These calculated values have been blurred a little, so none is exact.

With the approximate HSE06 functional, the binding energy (positive if they attract) (Fermi level at the valence band's top) for a S–Ni defect pair (S_Si–Ni_i) in silicon-I works out to about -0.20 eV.
Q: What is the approximate r2SCAN solute-vacancy binding energy (positive if they attract) for Ga migration by the vacancy mechanism in Ag (Fm-3m, fcc, on Ag's site, paired with a vacancy of Ag)? A: 0.1 eV.
The approximate r2SCAN number for the migration barrier (within the (0 0 1) plane) of migration of the O_N–v_N pair in BN (boron nitride) (P63/mmc, hexagonal, charge state +2) (remark: The guest and the vacancy have formal charges of one sign, so they may repel, and be kept together only by the definition; At the highest saddle the closed shell isn't the lowest electronic state) is 5.51 eV.
The hole barrier from the lower sheet into the upper for the 2D heterostructure MoSe2/MoS2 (remark: this method failed a lab check: barrier for holes), according to approximate r²SCAN+rVV10 with HSE06 band edges, is -0.75 eV.
Going by approximate r2SCAN, the migration barrier (in all three dimensions) for Ni migration by the interstitial mechanism in Y3Al5O12 (Ia-3d, garnet, charge 0) should be 0.65 eV.
Property: segregation energy (from the interior of Ge); system: the Ge/Si(001) heterojunction with Tl on an interfacial Ge or Si site (1.69×10¹⁴ per cm²); approximate r2SCAN value: 0.07 eV.
